Estimates, from a fitted model

For each compound: ML-estimated enthalpy of formation [eV per atom]; ML-estimated modulus of compression [GPa]; ML-estimated melting point [K]; ML-estimated coefficient of thermal expansion [×10⁻⁶ K⁻¹]; ML-estimated Debye temperature θ_D [K]
beryllium selenate (BeSeO4) is -1.54 34 912 17.0 400
monoclinic Pr3MnCCl3 (P21/m) is -1.65 55 1324 15.3 240
B2.111Mn2.111C is -0.32 220 1996 10.1 750
MoSiO4 (I41/amd) is -2.52 200 1684 4.8 670
MnSe6O13 is -1.02 39 743 18.2 270
Sc6Se5 is -1.68 80 1912 14.0 320
orthorhombic AlFO (Pmmn) is -3.71 150 1735 7.7 820
AgHoF4 is -3.27 90 1153 17.3 280
K3AgTe2 is -0.97 16 992 28.9 140
Na4As9 (P21/c) is -0.30 23 762 26.1 210
Ho2FeCoO6 is -2.77 180 1948 9.4 450
Na4SeO5 is -1.67 55 1117 27.4 430
Gd5In24 is -0.35 53 967 18.5 180
CaCO2 is -2.29 62 1392 14.4 410
MoO2(PO3)2 is -2.19 42 977 13.1 450
Rb3Yb4Mo4N3O23 is -2.30 51 1263 13.8 280